# Estimates from a network trained on simulations (not first-principles results)

Co4IrZn8 in P4/mmm was studied in ML-r²SCAN, where its E_f equals -0.07 eV atom⁻¹.

Cd2Hg2SeS4 in P-3m1 was studied in ML-rev-vdW-DF2, where its E_f equals -0.24 eV atom⁻¹.

Within ML-HSE06, orthorhombic Ga2HfN5Ta in Pca2_1 is found to have an E_f of -0.93 eV atom⁻¹.

Cs2BiAsI4Cl4 in R32 was studied in ML-vdW-DF3-opt2, where its E_f equals -1.04 eV atom⁻¹.

monoclinic NbTa2Y3 in C2/m was studied in ML-r²SCAN, where its E_f equals 0.14 eV atom⁻¹.

Within ML-r²SCAN, monoclinic Ca2O15Pd4Sb2 in C2/c is found to have an E_f of -1.35 eV atom⁻¹.

Within ML-r²SCAN, Ca2AlSn5 in I-42m is found to have an E_f of -0.28 eV atom⁻¹.

tetragonal Cu2Pt8Sb3Si3Sr4 in I4/mmm was studied in ML-r²SCAN, where its E_f equals -0.84 eV atom⁻¹.

Within ML-r²SCAN, trigonal ordered Cs1.5K0.5CO3 in P-3m1 is found to have an E_f of -1.86 eV atom⁻¹.

tetragonal Al4MnMo in P4/mmm was studied in ML-r²SCAN, where its E_f equals -0.17 eV atom⁻¹.

Rh9Cu3Zn4N4 in Pm-3m was studied in ML-r²SCAN, where its E_f equals -0.13 eV atom⁻¹.

tetragonal ordered Sr0.75Ca0.25Te in P4/m was studied in ML-r²SCAN+rVV10, where its E_f equals -1.98 eV atom⁻¹.

tetragonal BeGe2Y2 in P4/mbm was studied in ML-r²SCAN, where its E_f equals -0.74 eV atom⁻¹.

orthorhombic Lu2O9W2 in Cmce was studied in ML-r²SCANh, where its E_f equals -2.93 eV atom⁻¹.

monoclinic B5NiO10Tb in P2_1/c was studied in ML-r²SCAN+U, where its E_f equals -2.77 eV atom⁻¹.

Within ML-r²SCAN, rhombohedral CrIn3N4Ru in R3m is found to have an E_f of -0.06 eV atom⁻¹.